Output of a DFT surrogate for possibly hypothetical materials (not simulated directly).

[ML-r2SCAN+rVV10] Rh(111) deposited on Ti-terminated Ti5Si3(0001) (Mn5Si3 type) (remark: this method failed a lab check): work of separation = 5.13 J/m²
[ML-r2SCAN+rVV10] Cu3Au(111) deposited on C-terminated Ti3AlC(111) (antiperovskite type) (remark: this method failed a lab check): work of separation = 3.33 J/m²